# A fitted model's guesses (not calculations)

crystal; space group; case; theory; remark; result
SrCa2CoIrC2; P1; one strontium and one cobalt atom with their lattice sites swapped, charge: 0; ML-DFT (r2SCAN); -; swap energy ΔE_swap for two nearby atoms 4.06 eV
InAsO3; R3m; -; ML-DFT (r2SCAN); -; effective hole mass 2.58 m0
Ge1−xSnx (x = 0.0625)–Si0.28125Ge0.65625Sn0.0625 heterointerface (substrate: InP(001)); -; -; ML-HSE06 + SOC; this method failed a lab check; conduction band offset (Si0.28125Ge0.65625Sn0.0625 relative to Ge0.9375Sn0.0625) 0.16 eV
(100) SrRuF6 surface; C2; -; ML-DFT (r2SCAN); -; γ_surf 0.26 J/m^2
Tm2Te2Se; R-3m; -; ML-DFT (r2SCAN); -; electronic part of the relative permittivity at the r²SCAN level 7.60
(100) DyAl5CoP4Ru3 surface; Imm2; -; ML-BEEF-vdW, on RPBE's structures; -; ΔE_ads of H* (DFT, BEEF-vdW) -0.54 eV
Mo2P3; C2/m; -; ML-DFT (r2SCAN); -; free-carrier plasma frequency 2.65 eV
amorphous In51Sn20Zn16Al13 oxide; -; -; ML-DFT (r2SCAN); a learned potential made the glass; static dielectric constant 14.7
β-(AlxGa1−x)2O3 (x = 0.375)–β-AlGaO3 heterointerface (substrate: β-In0.5Ga1.5O3(010)); -; -; an ML model of a dielectric-dependent hybrid + SOC; this method failed a lab check; conduction band offset (β-AlGaO3 relative to β-Al0.75Ga1.25O3) 0.29 eV
Ba4Ta2O9; P-62m; -; ML-r2SCANh; -; electronic dielectric constant 3.55
InAlAs2 channel with an a-Hf0.9In0.1O1.95 dielectric; -; -; ML-r2SCAN with hybrid band edges; "a learned potential made the glass; this method failed a lab check"; conduction band offset (Hf0.9In0.1O1.95 relative to InAlAs2) 1.44 eV
BaIrIn5; P4/mmm; -; ML-DFT (r2SCAN); -; G-modulus 34.1 GPa
V6NiAu; Pm-3; -; ML-DFT (r2SCAN); -; free-carrier plasma frequency 2.25 eV
RbSnF3; Pnma; -; ML-r2SCAN+U+rVV10 and HSE06; -; static k value 8.5
Sb9VO25; I-4; -; ML-r2SCAN+U; -; static k value 12.6
a-Ta23Hf6.5O70.5; -; -; ML-DFT (r2SCAN); a learned potential made the glass; static dielectric constant 18.4
Ti2Pd–N-terminated diamond(001) interface; -; -; ML-DFT (r2SCAN); -; interface energy E_int 1.16 J/m^2
amorphous Sb37Si19Ge4Te40; -; -; ML-r2SCAN with HSE06's shift; "a learned potential made the glass; this method failed a lab check"; predicted Tauc optical gap 0.58 eV
BiNiOTe; P4/nmm; -; ML-GW (G0W0@HSE06); -; predicted bandgap 0.14 eV
Mg3Ag12In; P4/mmm; -; ML-DFT (r2SCAN); -; free-carrier plasma frequency 7.59 eV
Th2CAs; Fd-3m; -; ML-r2SCAN+rVV10; -; G-modulus 70 GPa
Mg(0001)–Sr-terminated orthorhombic perovskite-structured SrHfO3(010) interface; -; -; ML-r2SCAN+rVV10 with HSE06 band edges; -; electron Schottky barrier 1.70 eV
Sc2Pt2InAl3; Cm; -; ML-DFT (r2SCAN); -; predicted bandgap 0.00 eV
sodium tetrathioantimonate (Na3SbS4); I-42m; (101)-oriented surface; ML-RPBE; -; Cl adsorption energy (RPBE) 0.08 eV
SrCo2Sn2; I4/mmm; -; ML-DFT (r2SCAN); -; ρ(300 K) 39.3 μΩ cm
HfTiGeBi2O9; R3m; -; ML-DFT (r2SCAN); -; effective hole mass 2.34 m0
monolayer MoSe2 on VTe2; -; -; ML-r2SCAN+rVV10; -; rigid work of separation 0.30 J/m^2
Y2GaTe; Cmcm; -; ML-vdW-DF-cx; -; predicted bandgap 0.00 eV
orthorhombic GaO2H(100)/rhombohedral Bi2Te2S(0001); -; -; ML-r2SCAN+rVV10; this method failed a lab check; W_sep 0.28 J/m^2
(103) BaPd2Al5 surface; Immm; -; an ML model of the study of adsorption in HSE06 (starting from r2SCAN's structures); -; energy of chlorine adsorption with the Heyd–Scuseria–Ernzerhof (HSE06) functional -1.95 eV
CdAlSbS; R3m; (11-20) surface; an ML model of the study of adsorption in HSE06 (starting from r2SCAN+rVV10's structures); -; energy of oxygen adsorption with the Heyd–Scuseria–Ernzerhof (HSE06) functional -0.04 eV
FeSnAsSe2; Pm; -; ML-r2SCAN+rVV10; -; E_f -0.25 eV per atom